These calculated values have been blurred a little, so none is exact

{"compound": "monoclinic HfO2", "system": "Y on Hf's site next to interstitial F", "method": "approximate HSE06", "remark": "Y_Hf–F_i can rearrange into a lower defect; F_i can rearrange into a lower defect", "association energy for Y_Hf(-1) + F_i(-1) → Y_Hf–F_i(-2) [eV]": -0.02}